# Properties predicted by machine learning for known or invented materials

[ML-RPBE] Pt₃Co₄Al in P4/mmm, (100) surface plane: RPBE ΔE_ads(*H) = -0.40 eV
[ML-DFT (r2SCAN)] SmNbO₄ in I4₁/amd: bulk modulus B = 131 GPa
[ML-HSE06 with spin–orbit coupling] In0.125Ga0.875As0.1875Sb0.8125/In0.1875Al0.8125As0.6875Sb0.3125 on InAs(001) (remark: this method failed a lab check): valence band offset ΔEv (positive if lower in In₀.₁₈₇₅Al₀.₈₁₂₅As₀.₆₈₇₅Sb₀.₃₁₂₅) = 0.53 eV
[ML-r2SCAN+rVV10 with HSE06 band edges] Cu₃Au(111)/SiO₂(101) (α-cristobalite type) interface: Schottky barrier Φn = 4.01 eV
[ML-DFT (r2SCAN)] ZnAlSbTe in Cc: clamped-ion permittivity ε∞ computed with the r2SCAN functional = 9.2
[ML-r2SCAN with hybrid band edges] Si covered by Hf₀.₉Ca₀.₁O₁.₉ (remark: a learned potential made the glass; this method failed a lab check): electron barrier height = 1.61 eV
[ML-r2SCAN with HSE06's shift] melt-quenched amorphous silicon magnesium oxide (Si₀.₆₈Mg₀.₃₂O₁.₆₈) (remark: a learned potential made the glass; this method failed a lab check): estimated Tauc optical gap = 6.25 eV
[ML-r2SCAN+rVV10 with HSE06 band edges] tetragonal SnO₂(110) covered by tetragonal Zr₃Si(100) (remark: this method failed a lab check): Schottky barrier Φn = -0.60 eV
[an ML model of a dielectric-dependent hybrid with spin–orbit coupling] β-Ga₀.₇₅Al₁.₂₅O₃/β-In₀.₂₅Al₀.₇₅GaO₃ heterojunction (substrate: β-Al₀.₅Ga₁.₅O₃(001)) (remark: this method failed a lab check): valence band offset ΔEv (positive if lower in β-Al₀.₇₅In₀.₂₅GaO₃) = -0.19 eV
[ML-r2SCAN+rVV10 with HSE06 band edges] α-BaCu₂S₂(001) covered by hexagonal YGa₂(0001) (remark: this method failed a lab check): Schottky barrier Φn = 1.06 eV
[ML-r2SCAN+rVV10 with HSE06 band edges] Cd3ZnTe4 in P-43m, Cd vacancy, in the growth that favours it most (remark: further charges may be stable): defect formation energy E^f for a mid-gap Fermi level = 0.98 eV
[ML-HSE06 with spin-orbit coupling where it matters, averaged at 300 K, over all directions] TlHgI in P4/nmm, carriers: holes: average hole effective mass (HSE06) = 0.277 m_e
[ML-r2SCAN+rVV10 with HSE06 band edges] Be(0001)/Sr-terminated orthorhombic perovskite-structured SrSnO₃(010) interface: Schottky barrier Φn = 0.35 eV
[ML-DFT (r2SCAN)] body-centered cubic V, single titanium impurity atom: enthalpy of dissolution of the solute from its elemental form = 0.38 eV
[ML-HSE06 with spin–orbit coupling] Si0.125Ge0.875/Ge0.96875Sn0.03125 on Ge(110) (remark: this method failed a lab check): valence band offset ΔEv (positive if lower in Ge₀.₉₆₈₇₅Sn₀.₀₃₁₂₅) = -0.16 eV
[ML-DFT (r2SCAN)] BeZnSi₂P₄ in I4̄, (210) surface plane: surface energy γ = 1.13 J/m²